{"formula": "monoclinic Mg7TiSn4N2O14", "sg": "C2", "xc": "ML-DFT-HSE06", "remark": "without LO-TO splitting", "highest optical phonon frequency at Γ [cm^-1]": 716}